Machine-learning estimates for known or invented materials

We ran ML-r2SCAN meta-GGA on tetragonal P1 Pt12 Zn1 Zr2 (space group #123) and found that its modulus of rigidity is 88 GPa.
When Cu2Ru2O5Br2 (space group P-4) is calculated with ML-r2SCAN meta-GGA (remark: without LO-TO splitting), the highest optical phonon frequency at Γ is 731 1/cm.
When amorphous Si0.7B0.18La0.12O1.85 is calculated with ML-r2SCAN with HSE06's shift (remark: a learned potential made the glass; this method failed a lab check), the estimated Tauc gap energy E_T is 6.70 eV.
We ran ML-r2SCAN+rVV10 on KSr5SiAsSe2 (space group Pmn21) and found that its estimated band gap is 0.82 eV.
We ran ML-r2SCAN+rVV10 on trigonal Ni2 O1 (space group #149) and found that its formation energy from the elements is -0.54 eV atom⁻¹.
When a Ti5Si3(10-10)/Sb2Te3(0001) stack is calculated with ML-r2SCAN+rVV10 (remark: this method failed a lab check), the ideal work of separation (W_sep) is 2.36 J m⁻².
When monoclinic Ba7 F34 Fe6 Mg1 (space group #12) is calculated with ML-r2SCAN+U (remark: without LO-TO splitting), the highest optical phonon frequency at Γ is 595 1/cm.
We ran ML-r2SCAN+rVV10 with HSE06 band edges on BaZnOS(010) covered by AlGa3N4(010) [wurtzite (11-20)] and found that its band offset VBM(AlGa3N4) − VBM(BaZnOS) is 0.21 eV.
We ran ML-HSE06 + SOC on the ZnSe/ZnTe0.25Se0.75 interface, coherently strained to (001)-oriented GaP (remark: this method failed a lab check) and found that its band offset CBM(ZnSe0.75Te0.25) − CBM(ZnSe) is 0.02 eV.
When Sn(100) on MgO(001) (rock salt structure) is calculated with ML-r2SCAN+rVV10 with HSE06 band edges, the Schottky barrier height for electrons is 3.94 eV.
When MnNi2P (space group Fm-3m) is calculated with ML-r2SCAN meta-GGA, the estimated band gap is 0.00 eV.
When tetragonal Na3 Pt2 (space group #119) is calculated with ML-r2SCAN meta-GGA, the resistivity ρ at 300 K is 19.1 uOhm cm.
When β-AlIn0.5Ga0.5O3/β-Al0.5Ga1.5O3 on β-Ga2O3(010) is calculated with an ML model of a dielectric-dependent hybrid + SOC (remark: this method failed a lab check), the band offset VBM(β-AlIn0.5Ga0.5O3) − VBM(β-Al0.5Ga1.5O3) is -0.12 eV.
We ran ML-r2SCAN meta-GGA on the (0001) surface of RhTiRuO6 (space group P-31c) and found that its surface energy is 1.07 J m⁻².
When amorphous Nb0.49Si0.45Sn0.06O2.25 is calculated with ML-r2SCAN meta-GGA (remark: a learned potential made the glass), the low-frequency dielectric constant is 9.9.
When monoclinic As1 Bi1 Se3 (space group #11) is calculated with ML-r2SCAN+rVV10, the hole effective mass is 0.67 m₀.